Ru3Ge7 in Cmmm, (151) surface by ML-r2SCAN meta-GGA => E_vac − E_F 4.57 eV
Mg2As2O7·2H2O in P21/c by ML-HSE06 hybrid DFT => predicted VBM–CBM gap 5.86 eV
cubic Cr3Cu in Pm-3n, #223 by ML-HSE06 hybrid DFT => predicted VBM–CBM gap 0.00 eV
NiGa on GaN(0001) by ML-r²SCAN with HSE06 band edges (remark: this method failed a lab check) => n-SBH 1.20 eV
amorphous SiO2/HfO2 with an oxide layer of 75% Sn and 25% Tc by ML-r2SCAN meta-GGA (remark: a learned potential made the glass; this method failed a lab check; the HfO2 is largely crystalline) => V_th shift -0.068 V
amorphous Ge48As6Se46 by ML-r²SCAN+D3 (remark: a learned potential made the glass) => formation energy E_f -0.09 eV/atom
monoclinic Cs12Br4Cl2O3 in Cc, #9 by ML-r²SCAN+rVV10 => electron effective mass 0.44 mₑ
LiH(100) deposited on MgF2(100) by ML-r²SCAN+rVV10 with HSE06 band edges => valence band offset ΔE_v (positive if lower in MgF2) 5.58 eV
trigonal Sr3CaTa2Se6O3 in P3m1, #156 by ML-HSE06 hybrid DFT => optical dielectric constant 5.88
ZnPtF6 in R-3, S on F's site by ML-HSE06 hybrid DFT (remark: further charges may be stable) => trap level E_t − E_v (-/0) 3.51 eV
LaC2/diamond(110) by ML-r²SCAN with HSE06 band edges (remark: this method failed a lab check) => n-SBH 4.09 eV
ScB2/Ge(001) by ML-r²SCAN with HSE06 band edges (remark: this method failed a lab check) => n-SBH 0.41 eV
Co–Ni–Sc–B metallic glass (40 at.% Co, 19 at.% Ni, 5 at.% Sc and 36 at.% B) by ML-r2SCAN meta-GGA (remark: a learned potential made the glass) => ΔE_f -0.13 eV/atom
amorphous In55Sn27Te18 oxide by ML-r²SCAN+rVV10 (remark: a learned potential made the glass) => ΔE_f -1.72 eV/atom
hexagonal Ta2Cr3Cu in P63/mmc, #194, V_{Cu}⁰, Cu-rich by ML-r2SCAN meta-GGA => E_form 2.25 eV
orthorhombic ZrPdNi(011) in Imma, #74 by ML-r2SCAN meta-GGA => E_vac − E_F 3.71 eV